Formula, Space group, Case, Method, Remark, Result
In5La18Ba6C4Se15, I-4m2, -, ML-r2SCAN, -, phonon-limited resistivity at 300 K 128 μΩ cm
amorphous Ge49Ga23Sn28, -, -, ML-r2SCAN+rVV10, a learned potential made the glass, formation energy 0.16 eV/atom
Rh host with H solute at T = 850 K, -, -, ML-r2SCAN, -, free energy of segregation to grain boundaries -0.36 eV
Mn3Co2, R-3m, "Co and Mn on each other's sites, charge: 0", ML-r2SCAN, -, energy to exchange two nearby atoms -0.04 eV
gold(I) chloride, I41/amd, interstitial H atom (H(i)), ML-r2SCAN+rVV10 with HSE06 band edges, further charges may be stable, transition level above valence band (+1/0) 0.75 eV
La6Si5N, R-3c, "neutral Si vacancy, Si-rich", ML-r2SCAN, -, defect formation energy 1.68 eV
MgCd3S4, P-43m, As on S's site, "an ML model of the study of a defect (r2SCAN+rVV10, against HSE06's band edges)", further charges may be stable, "defect's formation energy in mid-gap, under the growth that favours it 1.46 eV"
Al2YLuO6, I-4, -, ML-r2SCAN, -, shear modulus 116 GPa
interface between Mo8P5 and GaAs(001), -, -, ML-r2SCAN with HSE06 band edges, this method failed a lab check, electron barrier 0.72 eV
MgRa, Pm-3m, (211) facet, ML-r2SCAN, -, work function 2.41 eV
amorphous Ge57As21Sb4Se18, -, -, ML-r2SCAN with HSE06's shift, a learned potential made the glass; this method failed a lab check, estimated Tauc gap 0.44 eV
C3H6N4O, P21/c, (001) surface, ML-r2SCAN+rVV10, -, ionization energy 6.48 eV
GaPdY, Pnma, "neutral Ga vacancy (V(Ga)), in the gallium-rich limit", ML-PBEsol, -, defect formation energy 2.02 eV
Mn3C2, Pnma, (011) facet, ML-r2SCAN, -, adsorption energy of COOH by r2SCAN -1.58 eV
Cr2Ga2As2O9, Pbam, As-on-Ga antisite (As(Ga)), ML-r2SCAN with HSE06 band edges, further charges may be stable, transition level above valence band (0/-1) 2.87 eV
amorphous 27.4Ga2O3–40.8SiO2–31.8SnO2 (mol%), -, -, ML-r2SCAN, a learned potential made the glass, static dielectric constant 9.1
SrZr0.25Sn0.75O3–PbSnO3 heterointerface on a (001) BiScO3 substrate, -, -, an ML model of a dielectric-dependent hybrid with spin–orbit coupling, this method failed a lab check, hole barrier from the first layer into the second -1.17 eV
Cr3Ge on 6H-SiC(0001), -, -, ML-r2SCAN, -, interface energy 2.49 J/m²
PtNi2Zr4Ba, C2/m, -, ML-r2SCAN, -, estimated band gap 0.00 eV
LiIn3Re6Te3S8, R-3c, -, ML-r2SCAN, -, shear modulus 22.4 GPa
amorphous Ge9As8Te45S38, -, -, an ML model of a learned potential, -, density 4.31 g/cm³
KCuInCl5, C2/c, -, ML-r2SCAN+rVV10, -, hole mass 6.8 m_e
Bi3Sn2Sr5Sb2, P4/nmm, -, ML-r2SCAN+rVV10, -, estimated band gap 0.00 eV
Zn7PbTe8O32, C2, (101) facet, ML-r2SCAN, -, surface energy 0.81 J/m2
1L ZrS3 on a VTe2 electrode, -, -, ML-r2SCAN+rVV10, -, unrelaxed work of separation 0.30 J/m²
SmSrHGe3O10, P-1, -, ML-r2SCAN, -, electronic permittivity 3.22
SrRh2Al5, Immm, -, ML-r2SCAN, -, bulk modulus 74 GPa
Ag(100)/Ag2GeS3(110) interface, -, -, ML-r2SCAN+rVV10 with HSE06 band edges, this method failed a lab check, electron barrier 0.65 eV
InSc3(BO3)4, R32, -, ML-r2SCAN, -, mean electron mass 0.87 m_e
ordered Mg2.25Cd0.75Ga8Cu3, R3m, -, ML-r2SCAN, -, bulk modulus 78 GPa
amorphous Zn39Al24In22Ga15 oxide, -, -, ML-r2SCAN+rVV10, a learned potential made the glass, Young's modulus 106 GPa
largely disordered AlTl on amorphous HfSiO4, -, -, ML-r2SCAN, a learned potential made the glass; this method failed a lab check, effective work function 3.90 eV